Estimates for ideal, clean interfaces

formula & method & remark & interface separation energy [J m⁻²] \\
\hline
P21/m Pt6Si5(001) on P63/mmc CaIn2P2(0001) & surrogate r2SCAN+rVV10 & this method failed a lab check: work of separation & 2.39 \\